Q: What does ML-r2SCAN give for PbFCl-type lanthanum fluorosulfide?
A: The isochoric specific heat at 298 K is 0.37 J/(g K).